Estimated by a model fitted to DFT

Task: estimate the surrogate hybrid DFT (HSE06) result for a Cl interstitial defect next to a Ca-on-Al substitution in aluminium nitride (remark: shallow levels aren't counted).
Answer: donor ionization energy (1+/0) 4.91 eV

Q: What does ML-estimated hybrid DFT (HSE06) give for a Zr-on-Hf substitution next to a Mo-on-Hf substitution in polar orthorhombic hafnium(IV) oxide (Pca2$_{1}$, No. 29) (remark: shallow levels aren't counted)?
A: The (0/1−) CTL below the CBM is 1.55 eV.

Task: estimate the ML-hybrid DFT (HSE06) result for a Cu interstitial defect next to a Ta-on-Be substitution in bromellite (beryllium monoxide) (remark: shallow levels aren't counted).
Answer: (2+/1+) CTL below the CBM 3.64 eV

Q: What does ML-hybrid DFT (HSE06) give for a Sc-on-Si substitution next to a F-on-Si substitution in 4H-carborundum (remark: shallow levels aren't counted)?
A: The (0/1−) CTL below the CBM is 0.98 eV.